formula, symmetry, system, method, remark, result
rhombohedral BaCo3(CF3)4, No. 146, -, ML-r²SCAN+U, without LO-TO splitting, maximum zone-center phonon frequency (no LO-TO splitting) 1582 cm^-1
crystalline Al3W on amorphous HfO2 with 4.5 O/nm² between them, -, -, ML-DFT-r2SCAN, a learned potential made the glass, rigid work of separation 2.68 J m-2
triclinic CuCa8Hg2VTe12, No. 1, -, ML-r²SCAN+rVV10, -, E_form -1.29 eV per atom
film of ScAlCO(01-12) [R-3m] on ZnTiO3(0001) [R-3], -, -, ML-r²SCAN+rVV10 with HSE06 band edges, -, valence band offset ΔEv (positive if lower in ZnTiO3) 4.00 eV
CoH14C10N8O2, P42, -, ML-r²SCAN+rVV10, -, predicted band gap 1.81 eV
tetragonal MoLiAs, No. 129, "neutral vacant lithium site (VLi), Li-rich conditions", ML-DFT-r2SCAN, -, formation energy 0.89 eV
"Sc3CoC4/Si(111) Schottky junction, with Mg segregation", -, -, ML-r²SCAN with HSE06 band edges, this method failed a lab check, Schottky barrier height for electrons 0.40 eV
tetragonal scandium trialuminide, No. 139, (114) facet, ML-DFT-r2SCAN, -, surface energy σ 1.38 J m-2